Al<sub>0.0625</sub>Ga<sub>0.9375</sub>As<sub>0.125</sub>Sb<sub>0.875</sub>/AlAs<sub>0.3125</sub>Sb<sub>0.6875</sub> (substrate: GaSb(001))
functional: ML-HSE06+SOC
remark: this method failed a lab check
conduction band offset (AlAs<sub>0.3125</sub>Sb<sub>0.6875</sub> relative to Al<sub>0.0625</sub>Ga<sub>0.9375</sub>As<sub>0.125</sub>Sb<sub>0.875</sub>): 0.4 eV

Al0.8125Ga0.1875As/In0.375Al0.625As on In0.25Ga0.75As(001)
functional: ML-HSE06+SOC
remark: this method failed a lab check
conduction band offset (In<sub>0.375</sub>Al<sub>0.625</sub>As relative to Al<sub>0.8125</sub>Ga<sub>0.1875</sub>As): 0.1 eV

Al<sub>0.25</sub>Ga<sub>0.75</sub>P<sub>0.3125</sub>Sb<sub>0.6875</sub>/MgTe (substrate: ZnTe(001))
functional: ML-HSE06+SOC
remark: this method failed a lab check
conduction band offset (MgTe relative to Al<sub>0.25</sub>Ga<sub>0.75</sub>P<sub>0.3125</sub>Sb<sub>0.6875</sub>): 0.8 eV

Si<sub>0.6875</sub>Ge<sub>0.1875</sub>Sn<sub>0.125</sub>/Si<sub>0.25</sub>Ge<sub>0.6875</sub>Sn<sub>0.0625</sub> (substrate: Si<sub>0.75</sub>Ge<sub>0.25</sub>(001))
functional: ML-HSE06+SOC
remark: this method failed a lab check
conduction band offset (Si<sub>0.25</sub>Ge<sub>0.6875</sub>Sn<sub>0.0625</sub> relative to Si<sub>0.6875</sub>Ge<sub>0.1875</sub>Sn<sub>0.125</sub>): 0.2 eV

Al<sub>0.5625</sub>Ga<sub>0.4375</sub>As<sub>0.4375</sub>Sb<sub>0.5625</sub>/Hg<sub>0.3125</sub>Mg<sub>0.6875</sub>S (substrate: GaAs(001))
functional: ML-HSE06+SOC
remark: this method failed a lab check
conduction band offset (Hg<sub>0.3125</sub>Mg<sub>0.6875</sub>S relative to Al<sub>0.5625</sub>Ga<sub>0.4375</sub>As<sub>0.4375</sub>Sb<sub>0.5625</sub>): -0.6 eV

Al<sub>0.25</sub>Ga<sub>0.75</sub>P/AlAs (substrate: GaP(001))
functional: ML-HSE06+SOC
remark: this method failed a lab check
conduction band offset (AlAs relative to Al<sub>0.25</sub>Ga<sub>0.75</sub>P): -0.4 eV

In<sub>0.6875</sub>Ga<sub>0.3125</sub>As/In<sub>0.4375</sub>Al<sub>0.5625</sub>As<sub>0.875</sub>Sb<sub>0.125</sub> (substrate: InP(001))
functional: ML-HSE06+SOC
remark: this method failed a lab check
conduction band offset (In<sub>0.4375</sub>Al<sub>0.5625</sub>As<sub>0.875</sub>Sb<sub>0.125</sub> relative to In<sub>0.6875</sub>Ga<sub>0.3125</sub>As): 0.7 eV

In<sub>0.5</sub>Al<sub>0.5</sub>As/In<sub>0.5</sub>Al<sub>0.5</sub>As<sub>0.75</sub>P<sub>0.25</sub> (substrate: InP(110))
functional: ML-HSE06+SOC
remark: this method failed a lab check
conduction band offset (In<sub>0.5</sub>Al<sub>0.5</sub>As<sub>0.75</sub>P<sub>0.25</sub> relative to In<sub>0.5</sub>Al<sub>0.5</sub>As): 0.0 eV

In0.0625Ga0.9375As/Al0.625Ga0.375Sb on GaSb(110)
functional: ML-HSE06+SOC
remark: this method failed a lab check
conduction band offset (Al<sub>0.625</sub>Ga<sub>0.375</sub>Sb relative to In<sub>0.0625</sub>Ga<sub>0.9375</sub>As): 1.4 eV

In0.3125Ga0.6875As0.75Sb0.25/In0.625Al0.375As on InP(001)
functional: ML-HSE06+SOC
remark: this method failed a lab check
conduction band offset (In<sub>0.625</sub>Al<sub>0.375</sub>As relative to In<sub>0.3125</sub>Ga<sub>0.6875</sub>As<sub>0.75</sub>Sb<sub>0.25</sub>): 0.2 eV

ZnO/Al<sub>0.9375</sub>Ga<sub>0.0625</sub>N (substrate: GaN(0001))
functional: ML-HSE06+SOC
remark: this method failed a lab check
conduction band offset (Al<sub>0.9375</sub>Ga<sub>0.0625</sub>N relative to ZnO): 1.6 eV

Al<sub>0.5</sub>Ga<sub>0.5</sub>P/In<sub>0.3125</sub>Al<sub>0.5</sub>Ga<sub>0.1875</sub>As<sub>0.25</sub>P<sub>0.75</sub> (substrate: Al<sub>0.125</sub>Ga<sub>0.875</sub>P(001))
functional: ML-HSE06+SOC
remark: this method failed a lab check
conduction band offset (In<sub>0.3125</sub>Al<sub>0.5</sub>Ga<sub>0.1875</sub>As<sub>0.25</sub>P<sub>0.75</sub> relative to Al<sub>0.5</sub>Ga<sub>0.5</sub>P): -0.1 eV

In<sub>0.5</sub>Al<sub>0.5</sub>As/In<sub>0.875</sub>Ga<sub>0.125</sub>As (substrate: InP(001))
functional: ML-HSE06+SOC
remark: this method failed a lab check
conduction band offset (In<sub>0.875</sub>Ga<sub>0.125</sub>As relative to In<sub>0.5</sub>Al<sub>0.5</sub>As): -0.7 eV

Al<sub>0.125</sub>Ga<sub>0.875</sub>As/In<sub>0.375</sub>Al<sub>0.5</sub>Ga<sub>0.125</sub>P<sub>0.9375</sub>As<sub>0.0625</sub> (substrate: GaAs<sub>0.375</sub>Sb<sub>0.625</sub>(001))
functional: ML-HSE06+SOC
remark: this method failed a lab check
conduction band offset (In<sub>0.375</sub>Al<sub>0.5</sub>Ga<sub>0.125</sub>P<sub>0.9375</sub>As<sub>0.0625</sub> relative to Al<sub>0.125</sub>Ga<sub>0.875</sub>As): 0.3 eV

InSb/MgTe (substrate: Cd<sub>0.625</sub>Mg<sub>0.375</sub>Te(110))
functional: ML-HSE06+SOC
remark: this method failed a lab check
conduction band offset (MgTe relative to InSb): 1.3 eV

Si<sub>0.9375</sub>Ge<sub>0.0625</sub>/Si<sub>0.125</sub>Ge<sub>0.875</sub> (substrate: Si<sub>0.6875</sub>Ge<sub>0.3125</sub>(001))
functional: ML-HSE06+SOC
remark: this method failed a lab check
conduction band offset (Si<sub>0.125</sub>Ge<sub>0.875</sub> relative to Si<sub>0.9375</sub>Ge<sub>0.0625</sub>): 0.5 eV